an ML model of a dielectric-dependent hybrid + SOC predicts that the SrSnO3/K0.5Ag0.5Ta0.25Sb0.75O3 interface grown on SrTiO3(001) (remark: this method failed a lab check) has a VBM of the first layer relative to the second layer of -0.77 eV.
an ML model of a dielectric-dependent hybrid + SOC predicts that the La0.5Bi0.5Al0.25Sc0.75O3/Sr0.5Ba0.5TiO3 interface grown on SrTiO3(001) (remark: this method failed a lab check) has a VBM of the first layer relative to the second layer of 0.74 eV.
an ML model of a dielectric-dependent hybrid + SOC predicts that the BaTi0.5Hf0.5O3/PbHfO3 interface grown on SrSn0.5Ti0.5O3(001) (remark: this method failed a lab check) has a VBM of the first layer relative to the second layer of -0.96 eV.
an ML model of a dielectric-dependent hybrid + SOC predicts that the Ag0.5K0.5NbO3/PbZrO3 interface grown on SrTiO3(001) (remark: this method failed a lab check) has a VBM of the first layer relative to the second layer of -0.46 eV.
an ML model of a dielectric-dependent hybrid + SOC gives BiGaO3/PbHfO3 on SrTiO3(001) (remark: this method failed a lab check) a VBM of the first layer relative to the second layer of 0.05 eV.
an ML model of a dielectric-dependent hybrid + SOC predicts that the KTaO3/KTaO3 interface grown on AgTaO3(001) (remark: this method failed a lab check) has a VBM of the first layer relative to the second layer of 0.00 eV.
an ML model of a dielectric-dependent hybrid + SOC predicts that the BaTi0.75Zr0.25O3/BiLuO3 interface grown on Ba0.5Sr0.5TiO3(001) (remark: this method failed a lab check) has a VBM of the first layer relative to the second layer of -1.20 eV.
an ML model of a dielectric-dependent hybrid + SOC predicts that BiScO3/La0.5Bi0.5Al0.25Sc0.75O3 on SrTiO3(001) (remark: this method failed a lab check) has a VBM of the first layer relative to the second layer of 0.18 eV.
an ML model of a dielectric-dependent hybrid + SOC predicts that the KNbO3/PbZrO3 interface grown on SrTiO3(001) (remark: this method failed a lab check) has a VBM of the first layer relative to the second layer of -0.94 eV.
an ML model of a dielectric-dependent hybrid + SOC predicts that the CaSnO3/SrSnO3 interface grown on SrSnO3(001) (remark: this method failed a lab check) has a VBM of the first layer relative to the second layer of -0.04 eV.
an ML model of a dielectric-dependent hybrid + SOC predicts that the Pb0.5Sr0.5TiO3/PbTiO3 interface grown on LSAT(001) (remark: this method failed a lab check) has a VBM of the first layer relative to the second layer of 0.00 eV.
an ML model of a dielectric-dependent hybrid + SOC predicts that the β-Al1.5In0.25Ga0.25O3/β-In0.25Al0.75GaO3 interface grown on β-AlGaO3(001) (remark: this method failed a lab check) has a VBM of the first layer relative to the second layer of -0.27 eV.
an ML model of a dielectric-dependent hybrid + SOC gives the β-Ga2O3/β-Ga0.75Al1.25O3 interface grown on β-AlGaO3(−201) (remark: this method failed a lab check) a VBM of the first layer relative to the second layer of 0.33 eV.
an ML model of a dielectric-dependent hybrid + SOC predicts that the YScO3/NaSb0.5Ta0.5O3 interface grown on SrTiO3(001) (remark: this method failed a lab check) has a VBM of the first layer relative to the second layer of 0.57 eV.
an ML model of a dielectric-dependent hybrid + SOC predicts that BiScO3/AgNbO3 on KTaO3(001) (remark: this method failed a lab check) has a VBM of the first layer relative to the second layer of -0.03 eV.
an ML model of a dielectric-dependent hybrid + SOC predicts that the Bi0.5La0.5AlO3/LaYO3 interface grown on Ba0.5Sr0.5HfO3(001) (remark: this method failed a lab check) has a VBM of the first layer relative to the second layer of 0.35 eV.
an ML model of a dielectric-dependent hybrid + SOC gives the β-Al1.5In0.25Ga0.25O3/β-Al1.25In0.25Ga0.5O3 interface grown on β-Ga2O3(−201) (remark: this method failed a lab check) a VBM of the first layer relative to the second layer of -0.07 eV.
an ML model of a dielectric-dependent hybrid + SOC gives the BiAlO3/PbSn0.25Zr0.75O3 interface grown on KTaO3(001) (remark: this method failed a lab check) a VBM of the first layer relative to the second layer of -0.17 eV.
an ML model of a dielectric-dependent hybrid + SOC predicts that the CaTiO3/YLuO3 interface grown on LaAlO3(001) (remark: this method failed a lab check) has a VBM of the first layer relative to the second layer of -0.57 eV.
an ML model of a dielectric-dependent hybrid + SOC gives the β-Ga0.5Al1.5O3/β-Al0.75In0.5Ga0.75O3 interface grown on β-Al1.25Ga0.75O3(001) (remark: this method failed a lab check) a VBM of the first layer relative to the second layer of -0.53 eV.
an ML model of a dielectric-dependent hybrid + SOC predicts that the Ba0.5Pb0.5Hf0.25Ti0.75O3/AgNbO3 interface grown on SrTiO3(001) (remark: this method failed a lab check) has a VBM of the first layer relative to the second layer of 0.01 eV.
an ML model of a dielectric-dependent hybrid + SOC gives the YScO3/BaGe0.5Sn0.5O3 interface grown on BaSnO3(001) (remark: this method failed a lab check) a VBM of the first layer relative to the second layer of 0.17 eV.
an ML model of a dielectric-dependent hybrid + SOC predicts that the NaSbO3/Ag0.5K0.5NbO3 interface grown on KTaO3(001) (remark: this method failed a lab check) has a VBM of the first layer relative to the second layer of -0.89 eV.
an ML model of a dielectric-dependent hybrid + SOC gives the YLu0.75Ga0.25O3/BiGaO3 interface grown on SrTiO3(001) (remark: this method failed a lab check) a VBM of the first layer relative to the second layer of -0.57 eV.
an ML model of a dielectric-dependent hybrid + SOC predicts that the BaTiO3/Ca0.5Ba0.5Hf0.5Ti0.5O3 interface grown on PrScO3(001) (remark: this method failed a lab check) has a VBM of the first layer relative to the second layer of 0.53 eV.
an ML model of a dielectric-dependent hybrid + SOC predicts that the KTaO3/NaSbO3 interface grown on BaSn0.5Ge0.5O3(001) (remark: this method failed a lab check) has a VBM of the first layer relative to the second layer of 0.38 eV.
an ML model of a dielectric-dependent hybrid + SOC gives the SrSn0.75Zr0.25O3/KTaO3 interface grown on AgTa0.25Sb0.75O3(001) (remark: this method failed a lab check) a VBM of the first layer relative to the second layer of -0.34 eV.
an ML model of a dielectric-dependent hybrid + SOC gives the KTaO3/PbTi0.5Hf0.5O3 interface grown on PbHfO3(001) (remark: this method failed a lab check) a VBM of the first layer relative to the second layer of -0.72 eV.
an ML model of a dielectric-dependent hybrid + SOC gives the β-Ga1.25Al0.75O3/β-In0.5Al1.5O3 interface grown on β-AlGaO3(010) (remark: this method failed a lab check) a VBM of the first layer relative to the second layer of 0.24 eV.
an ML model of a dielectric-dependent hybrid + SOC gives β-Ga2O3/β-AlGaO3 on β-Al0.25Ga1.75O3(010) (remark: this method failed a lab check) a VBM of the first layer relative to the second layer of 0.00 eV.
an ML model of a dielectric-dependent hybrid + SOC gives the CaTiO3/CaHfO3 interface grown on KNbO3(001) (remark: this method failed a lab check) a VBM of the first layer relative to the second layer of 0.58 eV.
an ML model of a dielectric-dependent hybrid + SOC gives the KTaO3/BiSc0.75Al0.25O3 interface grown on AgNbO3(001) (remark: this method failed a lab check) a VBM of the first layer relative to the second layer of -1.08 eV.